Estimates, from a fitted model

Table. ML-estimated average atomic volume [Å³].
BaLiCl$_{3}$: 23.8
As3BrC3NO13Sm: 16.51
Tm(AgGe)2: 19.11
KEu$_{4}$Si$_{3}$AsS$_{13}$: 24.0
CsAuO$_{2}$: 23.7
BaV$_{2}$F$_{12}$ [C2, monoclinic]: 14.60
Sr$_{3}$ZnNiO$_{6}$: 13.01
Hf$_{2}$As$_{2}$S: 19.68
HS$_{2}$Br$_{2}$NO$_{4}$: 17.51
NaBPdCBr$_{5}$F$_{4}$: 22.6
(NH$_{4}$)$_{2}$TiOCl$_{4}$: 12.75
Cs$_{2}$H$_{6}$PtC$_{4}$N$_{4}$O$_{3}$: 15.09
Y$_{0.15}$Gd$_{0.85}$VO$_{3}$: 11.59
CeInIr$_{2}$: 19.56
Cr$_{2}$P$_{4}$Ba$_{3}$O$_{16}$: 13.80
RbBaPTe$_{6}$H$_{4}$O$_{2}$: 25.5
Na2ZnGaF7: 12.37
TaCH$_{4}$SN: 11.15
YAsAu: 21.0
La$_{2}$As$_{3}$Cu$_{9}$P$_{7}$: 16.47
BH$_{12}$C$_{5}$BrO: 9.99
EuPrAgS3: 23.7
CuH$_{3}$O$_{5}$SHgCl: 12.23
Sr$_{2}$Mn$_{3}$(PO$_{4}$)$_{2}$(TeO$_{3}$)$_{2}$: 13.82
ZnYbPd [Pnma, orthorhombic]: 19.71
ErTiPt: 19.67
CsBe4Gd4B12O28: 10.30
GeN$_{4}$O$_{12}$: 13.55
NaZn$_{4}$In$_{5}$Te$_{12}$: 32.2
NaY(NH$_{2}$)$_{4}$: 10.40
BaGd$_{2}$Ge$_{3}$O$_{10}$: 14.40
Sr$_{3}$Nb$_{6}$Si$_{4}$O$_{26}$: 13.38